Estimated by a model fitted to DFT

## film of cubic MgCu₂(100) on cubic K₂Te(110)
surrogate r2SCAN+rVV10 results
remark: this method failed a lab check: work of separation
W_sep: 0.79 J/m²

## film of cubic SrPd₂(100) on cubic NdZn(100)
surrogate r2SCAN+rVV10 results
W_sep: 2.61 J/m²

## film of cubic GaP(110) on monoclinic PbTi₃O₇(100)
surrogate r2SCAN+rVV10 results
W_sep: 0.91 J/m²

## P4/mcc NbTe4(100) on Pm-3n Mo3Si(110)
surrogate r2SCAN+rVV10 results
W_sep: 2.64 J/m²

## Si-terminated CoSi(111) with a Sr(001) overlayer
surrogate r2SCAN+rVV10 results
remark: this method has passed no lab check, and failed one on pairs that react
W_sep: 2.28 J/m²

## film of cubic Ta(110) on cubic Ti₃InN(100)
surrogate r2SCAN+rVV10 results
W_sep: 4.01 J/m²

## film of hexagonal YCu₅(0001) on orthorhombic FeAs₂(010)
surrogate r2SCAN+rVV10 results
remark: this method failed a lab check: work of separation
W_sep: 2.47 J/m²

## film of cubic Na(100) on cubic La(100)
surrogate r2SCAN+rVV10 results
W_sep: 0.69 J/m²

## film of cubic LaRh₂(110) on cubic AlP(110)
surrogate r2SCAN+rVV10 results
remark: this method failed a lab check: work of separation
W_sep: 2.3 J/m²

## film of monoclinic Pd₇Se₂(10-1) on tetragonal Cr₅B₃(101)
surrogate r2SCAN+rVV10 results
W_sep: 4.01 J/m²

## film of orthorhombic Nb₂C(011) on hexagonal Mg(10-10)
surrogate r2SCAN+rVV10 results
W_sep: 2.35 J/m²

## film of tetragonal TiAl(110) on cubic Li₂Se(110)
surrogate r2SCAN+rVV10 results
remark: this method failed a lab check: work of separation
W_sep: 1.07 J/m²